Estimates, from a fitted model

# ML-estimated cell parameter a [nm]; ML-estimated room-temperature thermal conductivity [W/(m K)]; ML-estimated volume per atom [Å³]
Cu₄Yb₂Rb₃Br₁₃ (#201) = 1.11, 0.60, 31
Ni₈Gd₂Ge₃ (#137) = 0.63, 10.5, 14.2
BiPr₂Si (#129) = 0.526, 3.61, 29
Cs₃Bi₀.₅₇Sb₁.₄₃Br₉ (#164) = 0.86, 0.263, 38
LuGe₃ (#221) = 0.428, 24.5, 19.0
GaFe₂O₄ (#227) = 0.79, 7.1, 10.6
YMn₀.₅Cr₀.₅Si (#129) = 0.462, 3.83, 18.7
IrZnBa₃O₆ (#167) = 1.01, 1.47, 15.5
NiYb₂S₄ (#227) = 0.94, 1.79, 20
CdRhY (#189) = 0.76, 18.7, 21
NbTa₂S₈ (#118) = 0.76, 2.05, 21
Cr₂Te₄Tl (#227) = 1.14, 1.16, 28
NaSrP (#189) = 0.79, 2.39, 26
GeFe₀.₀₅Co₀.₉₅Ni (#194) = 0.388, 12.4, 11.7
Mg₂Li₂P₃BrO₉ (#198) = 0.97, 2.30, 12.5
CeGe₁₂Ru₄ (#204) = 0.82, 2.78, 17.1
Sb₄S₃ (#166) = 0.407, 0.99, 26
V₄Ag₄Ba₃O₂ (#139) = 0.501, 1.61, 20
Ti3Si0.39Ge0.61C2 (P63/mmc) = 0.309, 32.0, 12.2
NiVNaO₄ (#227) = 0.79, 3.69, 11.8
InIr (#194) = 0.372, 22.5, 17.5
In₂Co₄NiEr (#166) = 0.594, 14.8, 15.1
CuI2 (P-3m1) = 0.469, 1.55, 32
PdBS (#198) = 0.543, 10.6, 13.6